Machine-learning estimates, not calculations

R-3m BaGeF6(01-12) on P63/mmc MgMoN2(10-12) | surrogate r²SCAN+rVV10 | work per unit area to separate the interface into two free surfaces: 0.84 J/m^2
P6/mmm NdGa2(10-11) on R3m MoS2(0001) | surrogate r²SCAN+rVV10 (remark: this method failed a lab check: work of separation) | work per unit area to separate the interface into two free surfaces: 0.81 J/m^2
orthorhombic CoGe2(201)/hexagonal YGa2(10-11) junction | surrogate r²SCAN+rVV10 | work per unit area to separate the interface into two free surfaces: 2.15 J/m^2
I4/mmm In(101) on I-42m Ag2ZnSnS4(103) | surrogate r²SCAN+rVV10 (remark: this method failed a lab check: work of separation) | work per unit area to separate the interface into two free surfaces: 0.93 J/m^2
hexagonal MoC(10-10)/rutile IrO2(101) junction | surrogate r²SCAN+rVV10 | work per unit area to separate the interface into two free surfaces: 3.33 J/m^2
Ce(001) on RuB2(110) (ruthenium diboride structure) | surrogate r²SCAN+rVV10 (remark: this method has passed no lab check, and failed one on pairs that react) | reversible work per unit area to separate the interface into two free surfaces: 3.96 J/m^2
I4/mmm TiGa3(001) on Im-3m Cs(100) | surrogate r²SCAN+rVV10 | work per unit area to separate the interface into two free surfaces: 0.64 J/m^2
orthorhombic Ba2ZnSb2(010)/trigonal SrMg2N2(10-11) junction | surrogate r²SCAN+rVV10 | work per unit area to separate the interface into two free surfaces: 0.5 J/m^2
cubic RhSi(111)/cubic Si(111) junction | surrogate r²SCAN+rVV10 (remark: this method failed a lab check: work of separation) | work per unit area to separate the interface into two free surfaces: 3.75 J/m^2
hexagonal NbAu2(10-11)/orthorhombic ZrGe2(010) junction | surrogate r²SCAN+rVV10 | work per unit area to separate the interface into two free surfaces: 3.1 J/m^2
trigonal Ni2In3(10-10)/hexagonal LaSeF(10-12) junction | surrogate r²SCAN+rVV10 (remark: this method failed a lab check: work of separation) | work per unit area to separate the interface into two free surfaces: 1.2 J/m^2
Pm-3n V3Si(110) on Fm-3m La(100) | surrogate r²SCAN+rVV10 | work per unit area to separate the interface into two free surfaces: 2.96 J/m^2
rhombohedral RbHoO2(10-14)/wolframite InNbO4(110) junction | surrogate r²SCAN+rVV10 | work per unit area to separate the interface into two free surfaces: 1.3 J/m^2
P-6m2 MoP(10-11) on Pnma PtSi(011) | surrogate r²SCAN+rVV10 | work per unit area to separate the interface into two free surfaces: 2.74 J/m^2
rock-salt KF(100)/brownmillerite Ba2In2O5(100) junction | surrogate r²SCAN+rVV10 | work per unit area to separate the interface into two free surfaces: 0.69 J/m^2
orthorhombic Bi2TeO5(100)/cubic CsCl(100) junction | surrogate r²SCAN+rVV10 | work per unit area to separate the interface into two free surfaces: 0.19 J/m^2
interface between Sc(0001) and Na2O(110) | surrogate r²SCAN+rVV10 (remark: this method failed a lab check: a work of adhesion's change between two substrates) | reversible work per unit area to separate the interface into two free surfaces: 2.11 J/m^2
I4/mcm Ta2Si(112) on Fd-3m Pd13Te3(111) | surrogate r²SCAN+rVV10 | work per unit area to separate the interface into two free surfaces: 4.76 J/m^2
R-3m CdCl2(0001) on Fm-3m Li2O(111) | surrogate r²SCAN+rVV10 | work per unit area to separate the interface into two free surfaces: 0.22 J/m^2
interface between CuZn(110) and bixbyite-type In2O3(110) | surrogate r²SCAN+rVV10 (remark: this method failed a lab check: a work of adhesion's change between two substrates) | reversible work per unit area to separate the interface into two free surfaces: 1.57 J/m^2
tetragonal TiGa3(001)/scheelite CaWO4(101) junction | surrogate r²SCAN+rVV10 (remark: this method failed a lab check: work of separation) | work per unit area to separate the interface into two free surfaces: 0.78 J/m^2
orthorhombic YGe3(010)/rock-salt HoS(100) junction | surrogate r²SCAN+rVV10 | work per unit area to separate the interface into two free surfaces: 2.26 J/m^2
CsCl-type YbIn(111)/tetragonal TiGa3(101) junction | surrogate r²SCAN+rVV10 | work per unit area to separate the interface into two free surfaces: 2.26 J/m^2
rhombohedral Sb2TeSe2(0001)/cubic LiCl(100) junction | surrogate r²SCAN+rVV10 | work per unit area to separate the interface into two free surfaces: 0.25 J/m^2
cubic LaRh2(110)/cubic CoSi2(110) junction | surrogate r²SCAN+rVV10 | work per unit area to separate the interface into two free surfaces: 3.87 J/m^2
monoclinic Ni5Ge3(100)/half-Heusler YNiSb(110) junction | surrogate r²SCAN+rVV10 (remark: this method failed a lab check: work of separation) | work per unit area to separate the interface into two free surfaces: 2.6 J/m^2
orthorhombic Gd3GaO6(110)/orthorhombic K2PtS2(001) junction | surrogate r²SCAN+rVV10 | work per unit area to separate the interface into two free surfaces: 0.91 J/m^2
fcc Pt(100)/tetragonal Mo5Si3(110) junction | surrogate r²SCAN+rVV10 | work per unit area to separate the interface into two free surfaces: 5.19 J/m^2
cubic Nb3Ge(110)/tetragonal InGaSb2(100) [zincblende (110)] junction | surrogate r²SCAN+rVV10 (remark: this method failed a lab check: work of separation) | work per unit area to separate the interface into two free surfaces: 3.02 J/m^2
tetragonal Ti2N(110)/hexagonal MoTe2(0001) junction | surrogate r²SCAN+rVV10 (remark: this method failed a lab check: work of separation) | work per unit area to separate the interface into two free surfaces: 1.84 J/m^2
Pm-3m PrCd(100) on P-3m1 Ag2F(10-10) | surrogate r²SCAN+rVV10 | work per unit area to separate the interface into two free surfaces: 3.17 J/m^2
P4/nmm InBi(102) on Fd-3m LaPt2(111) | surrogate r²SCAN+rVV10 | work per unit area to separate the interface into two free surfaces: 1.87 J/m^2